{"compound": "La4ZnGaO (lanthanum zinc gallium oxide)", "space_group": "Cmcm", "method": "ML-r²SCAN", "633 nm reflectance [%]": 57}
{"compound": "CeHfGe (cerium hafnium germanide)", "space_group": "Pnma", "method": "ML-r²SCAN", "633 nm reflectance [%]": 48}
{"compound": "ordered Ba0.25Sr1.75DyCd", "space_group": "P-31m", "method": "ML-r²SCAN", "633 nm reflectance [%]": 58}
{"compound": "Pr2Ni2Ag3 intermetallic", "space_group": "C2/m", "method": "ML-r²SCAN", "633 nm reflectance [%]": 56}
{"compound": "Ni15AlSn4 intermetallic", "space_group": "P4/mmm", "method": "ML-r²SCAN", "633 nm reflectance [%]": 69}
{"compound": "FePdRhZn intermetallic", "space_group": "F-43m", "method": "ML-r²SCAN", "633 nm reflectance [%]": 54}
{"compound": "BaYAg2Ir2 intermetallic", "space_group": "P-3m1", "method": "ML-r²SCAN", "633 nm reflectance [%]": 52}
{"compound": "La4ZrPd5 intermetallic", "space_group": "Immm", "method": "ML-r²SCAN+rVV10", "633 nm reflectance [%]": 52}
{"compound": "Ba3Au4As4 (barium gold arsenide)", "space_group": "Immm", "method": "ML-r²SCAN+rVV10", "633 nm reflectance [%]": 44}
{"compound": "YCaZn2 intermetallic", "space_group": "P4/mmm", "method": "ML-r²SCAN", "633 nm reflectance [%]": 48}
{"compound": "V3Rh4Al8 intermetallic", "space_group": "Pm-3m", "method": "ML-r²SCAN", "633 nm reflectance [%]": 46}
{"compound": "SrNi6Ga12 intermetallic", "space_group": "R-3m", "method": "ML-r²SCAN", "633 nm reflectance [%]": 62}